## tetragonal Bi2ILaO4 in P4/mmm, No. 123
ML-r²SCAN results
conduction-band effective mass along c: 0.59 mₑ

## monoclinic Ag2F4Mn in P21/c, No. 14
ML-r²SCAN results
Poisson ratio (ν): 0.402

## orthorhombic Al2Ca4P in Cmmm, No. 65, neutral vacant phosphorus site
ML-r²SCAN results
change in net magnetic moment per vacancy: 0.004 μB

## Bi2SiS5 in P21
ML-r²SCAN+rVV10 results
dE_g/dP: -123 meV/GPa

## tetragonal CuNi3Sb4Zr2 in P-4m2, No. 115
ML-r²SCAN results
mean imaginary part of the interband dielectric function from 800 to 2500 nm: 35.7

## tetragonal Ba9S4Se8SnSr2 in P4/nmm, No. 129
ML-r²SCAN+rVV10 results
phonon free energy at 298 K: -54 meV atom⁻¹

## orthorhombic Ba3CuS8Sn2 in Cmm2, No. 35
ML-r²SCAN results
E_g (r2SCAN, no SOC): 0.41 eV

## rhombohedral Pt3S2 in R32, No. 155
ML-r²SCAN results
D_calc: 12.7 g cm⁻³

## ZnSb2 in Pna21
ML-HSE06 results
optical birefringence: 0.119

## LiRhO2 (10-14)/CuGaSe2 (101) junction
ML-r²SCAN+rVV10 results
interface dipole potential: -0.71 eV

## orthorhombic InO4Sb in Cmmm, No. 65
ML-r²SCAN+U shifted to the HSE06 gap results
α_direct at λ = 589 nm: 0.0 per μm

## monoclinic CsLiO3Pb in P21/m, No. 11
ML-r²SCAN results
estimated spin-orbit-corrected direct band-gap energy: 1.89 eV